# Neural-network predictions for real and hypothetical materials (not calculations)

| Formula | Space group | System | Theory | Remark | Result |
|---|---|---|---|---|---|
| Ca4Bi2O | I4/mmm | Li_Ca | ML-DFT-HSE06 | further charges may be stable | (1-/0) acceptor level above the valence band 0.00 eV |
| CaSe2(1 1 0) slab | Pa-3 | from the bulk band edges | ML-DFT-HSE06 | - | ionization potential 5.83 eV |
| Al2Te2S(1 3 0) slab | Imm2 | from the bulk band edges | ML-r2SCAN+rVV10 | - | ionization potential 6.56 eV |
| ScCu/β-Ga2O3(100) interface | - | - | ML-r2SCAN with HSE06 band edges | this method failed a lab check | Schottky barrier Φn 0.01 eV |
| Nd4Al3Si2Ge6Rh | P-6m2 | - | ML-DFT-r2SCAN | - | ΔEf -0.62 eV atom⁻¹ |
| Sc5Si4Sn6OsPt3(11-23) slab | R-3m | - | ML-DFT-r2SCAN | - | specific surface energy 1.13 J m⁻² |
| Sr3Ga5SiRh6 | Pbam | - | ML-DFT-r2SCAN | - | ΔEf -0.75 eV atom⁻¹ |
| orthorhombic TiP2S6(110) covered by rhombohedral KBiS2(10-14) | - | - | ML-r2SCAN+rVV10 with HSE06 band edges | - | valence band offset (film relative to the substrate) 1.25 eV |
| Pr2SiNi2O7 | Pna2_1 | - | ML-DFT-HSE06 | - | ε∞ 3.83 |
| Ba2CuTeO6 | Cmm2 | - | ML-r2SCAN+U | - | hole effective mass 2.49 m0 |
| YCuSe2 | P2_1/c | - | ML-DFT-HSE06 | - | predicted band gap 1.75 eV |
| Y2CuGaGe2 | Pmm2 | - | ML-DFT-r2SCAN | - | ħω_p (r²SCAN) 3.88 eV |
| orthorhombic HfSi(210) grown on cubic ScN(100) | - | - | ML-r2SCAN+rVV10 | this method failed a lab check | work of separation 1.57 J m⁻² |
| Ag3YBi2 | P-3m1 | - | ML-DFT-HSE06 | - | predicted band gap 0.00 eV |
| Sn0.09375Ge0.90625/Si0.5625Ge0.34375Sn0.09375 heterojunction, pseudomorphic on Si(110) | - | - | ML-HSE06 with spin–orbit coupling | this method failed a lab check | conduction band offset (second layer relative to the first layer) -0.05 eV |
| Cd4Zn4SeS7 | P1 | Se_Cd | ML-r2SCAN+rVV10 with HSE06 band edges | further charges may be stable | (1-/0) acceptor level above the valence band 2.02 eV |